Values estimated by a neural network for known or invented materials.

ML-r2SCAN meta-GGA predicts that monoclinic intermetallic La4Pd5Au2 (P2/m, no. 10) has a bulk modulus of 82 GPa.

ML-r2SCAN meta-GGA gives tetragonal BaCaAlTaO6 (P4/nmm, no. 129) a bulk modulus of 185 GPa.

ML-r2SCAN+rVV10 gives triclinic BaLaZrClO4 (P-1, no. 2) a bulk modulus of 79 GPa.

ML-r2SCAN meta-GGA predicts that orthorhombic intermetallic ZrRuRhZn (Pmmm, no. 47) has a bulk modulus of 193 GPa.

ML-DFT (PBEsol) predicts that Ra2Fe3Ni21 (I4/mmm) has a bulk modulus of 122 GPa.

ML-r2SCAN meta-GGA predicts that Hf35ZnTe3GeC28Sb10 (R3) has a bulk modulus of 88 GPa.

ML-r2SCAN+rVV10 predicts that Ba3Sr2BeO8 (P1) has a bulk modulus of 80 GPa.

ML-r2SCAN meta-GGA gives orthorhombic La2Zn2BN3 (Imm2, no. 44) a bulk modulus of 122 GPa.